compound & symmetry & method & unscreened plasma energy (minimum over polarisation directions) [eV] \\
\hline
Ta4Nb3Au & Pmmm & ML-r²SCAN & 4.38 \\